This document contains no calculations or measurements, only machine-learned estimates of what each named method would give. Some random noise has been added.

The surrogate DFT-r2SCAN data give the segregation energy (minimum dopant energy over interface sites minus its energy within the semiconductor) for the Se_Si substitutional defect at the ScGe/Si(001) interface (remark: an idealized interface) as about -3.9 eV.
Applied to an interstitial niobium atom at the interface of SiGe(001) with an overlayer of Pt2Si (remark: an idealized interface), surrogate DFT-r2SCAN gives the segregation energy (minimum dopant energy over interface sites minus its energy within the semiconductor) as -0.7 eV.
The surrogate DFT-r2SCAN data give the segregation energy (dopant energy at the best interface site minus that inside the semiconductor) for the manganese interstitial sitting between the Ta film and the SiGe(110) surface (remark: an idealized interface) as -2.3 eV.
Note on PdIn (CsCl type) on Ge(001) with magnesium on a host lattice site at the interface (remark: an idealized interface): solute segregation energy (energy with the dopant at its preferred interface site less that with it in the semiconductor) with surrogate DFT-r2SCAN is -2.26 eV.
Within surrogate DFT-r2SCAN, the energy of segregation (dopant at the optimal interface site minus dopant in the semiconductor) for a substitutional bismuth atom in the interfacial region of ScAg/SiGe(001) (remark: an idealized interface) comes to about -1.3 eV.
Evaluating the bulk-to-interface segregation energy for interstitial manganese at the interface between Gd and SiGe(110) (remark: an idealized interface) with surrogate DFT-r2SCAN gives -4.13 eV.
With surrogate DFT-r2SCAN, the minimum segregation energy (interface minus semiconductor interior, at the most favourable site) for a substitutional sulfur atom at the plane of contact between Au (fcc) and SiGe(110) (remark: an idealized interface) is -1.68 eV.
In the surrogate DFT-r2SCAN description of interstitial chromium sitting between the Mo film and the Ge(001) surface (remark: an idealized interface), the best-site segregation energy is about -1.6 eV.
The dopant segregation energy (positive if the dopant prefers the semiconductor interior to every interface site) that surrogate DFT-r2SCAN assigns to the aluminum interstitial at the interface of SiGe(001) with an overlayer of Er5Si3 (remark: an idealized interface) is -2.7 eV.
Checked the surrogate DFT-r2SCAN segregation energy (best interface site versus semiconductor bulk, negative values favour pile-up) for the Sc_i defect sitting between the Tl (hcp) film and the Ge(110) surface (remark: an idealized interface) and got -2.2 eV.
Q: What is the surrogate DFT-r2SCAN segregation energy (best interface site versus semiconductor bulk, negative values favour pile-up) for tellurium occupying one Si site placed at the RhSn-on-Si(111) interface (remark: an idealized interface)? A: about -1.9 eV.
With exchange and correlation described by surrogate DFT-r2SCAN, the energy of segregation (dopant at the optimal interface site minus dopant in the semiconductor) for the Nb/Ge(111) heterointerface hosting one chlorine atom in an interstitial position (remark: an idealized interface) is -3.16 eV.
Density functional theory with surrogate DFT-r2SCAN puts the minimum segregation energy (interface minus semiconductor interior, at the most favourable site) for the Os (hcp)/Ge(001) heterointerface hosting one silicon atom in place of a host Ge atom (remark: an idealized interface) at about -0.29 eV.
As for an extra chlorine atom between lattice sites at the Al2O3/Si3Ge(001) interface (remark: an idealized interface; a learned potential made the glass), the bulk-to-interface segregation energy with surrogate DFT-r2SCAN comes out at -2.61 eV.
For the scandium interstitial at the interface of Ge(001) with an overlayer of YPd3 (remark: an idealized interface), surrogate DFT-r2SCAN gives the solute segregation energy (energy with the dopant at its preferred interface site less that with it in the semiconductor) as about -1.5 eV.
Checked the surrogate DFT-r2SCAN segregation energy per dopant atom for carbon occupying one Si site at the interface between Ta5B6 and Si(110) (remark: an idealized interface) and got about -0.73 eV.
